Estimated by a model fitted to DFT

P21/m Bi2In4S9(100) on I4/m CsAgO(110) by ML-r2SCAN+rVV10 => work of separation 0.38 J/m²
hexagonal ZrNi$_3$ (10$\bar{1}$0)/tetragonal ZnCN$_2$ (100) interface by ML-r2SCAN+rVV10 (remark: this method failed a lab check: work of separation) => work of separation 1.72 J/m²
cubic TbAs (100)/tetragonal BaMoO$_4$ (001) interface by ML-r2SCAN+rVV10 (remark: this method failed a lab check: work of separation) => work of separation 0.94 J/m²
Fm-3m SnF3(110) on C2/m BaBiO3(10-1) by ML-r2SCAN+rVV10 => work of separation 1.61 J/m²